O24Sn13 (space group P42/m); ML-hybrid DFT (HSE06); estimated bandgap 0.79 eV
Cs2K4O24P4Pa3V2 (space group P-3); ML-hybrid DFT (HSE06); estimated bandgap 2.22 eV
Mg2V2Cu6AsO10 (space group Cmcm); ML-hybrid DFT (HSE06); estimated bandgap 0.80 eV
Fe7I10Te2 (space group C2/m); ML-hybrid DFT (HSE06); estimated bandgap 1.85 eV
Ag4Al4Ge7P12Se4 (space group P1); ML-hybrid DFT (HSE06); estimated bandgap 1.60 eV
K3Lu(PO4)2 (space group P-3); ML-hybrid DFT (HSE06); estimated bandgap 6.84 eV
O5TaTiTl (space group Pnma); ML-hybrid DFT (HSE06); estimated bandgap 3.90 eV
Pt9Se13Te12Y24 (space group Pnnm); ML-hybrid DFT (HSE06); estimated bandgap 0.14 eV
Br12Ce2Cs2KNi (space group P-1); ML-hybrid DFT (HSE06); estimated bandgap 1.36 eV
As12Fe3PtY (space group P2/c); ML-DD-r2SCANH with spin-orbit coupling; estimated bandgap 0.43 eV
BaOSeZn (space group P63mc); ML-hybrid DFT (HSE06); estimated bandgap 3.17 eV
Br10Cs3EuK2La (space group P2/m); ML-hybrid DFT (HSE06); estimated bandgap 3.02 eV